None of the values below was calculated or measured; each is a machine-learned estimate of what the named method would yield. Some random noise has been added.

Property: trap binding energy (last interstitial only, all species neutral, positive if trapped); system: an interstitial Na atom held at a monovacancy with one B substituted in its first shell in Si (Fd-3m); estimated HSE06 value: 2.8 eV.
In the case of one Cu atom in an interstitial position held at a vacancy whose nearest neighbours include one S in silicon, the interstitial trapping energy (energy before capture minus energy after, neutral charge states throughout) from estimated HSE06 is 3.4 eV.
Property: pairing energy (isolated neutral defects minus neutral pair, positive if bound); system: Sn on the Si sublattice directly beside a single Sr atom replacing Ge in SiGe (F-43m); estimated HSE06 value: 0.3 eV.
Next is the Pt interstitial trapped by a dopant-vacancy complex of composition S4V in Si (Fd-3m), where estimated HSE06 puts the interstitial binding energy (relative to the existing neutral cluster and a distant neutral interstitial, positive if bound) at 1.47 eV.
